Q: What does ML-r²SCAN with HSE06's shift give for amorphous B49Ge46Si5 oxide (remark: a learned potential made the glass; this method failed a lab check)?
A: The predicted optical band gap (Tauc) is 5.9 eV.

Task: estimate the ML-r²SCAN with HSE06's shift result for Al<sub>0.72</sub>Bi<sub>0.28</sub>O<sub>1.5</sub> glass (remark: a learned potential made the glass; this method failed a lab check).
Answer: predicted optical band gap (Tauc) 4.0 eV